# Values estimated by a neural network for known or invented materials

| compound | symmetry | functional | result |
|---|---|---|---|
| strontium manganese arsenide (Sr2MnAs2) | Cmc21, No. 36 | ML-r2SCAN and PBEsol+U | stiffness coefficient c44 25.1 GPa |
| AsH4Be2(BO3)F2 | R3, No. 146 | ML-r2SCAN+rVV10 and r2SCAN | maximum longitudinal piezoelectric stress coefficient 0.31 C/m2 |